Estimates for ideal, clean interfaces

## tetragonal TiH2 (112) on tetragonal CuAu (110)
surrogate r2SCAN+rVV10 results
separation work: 2.35 J m-2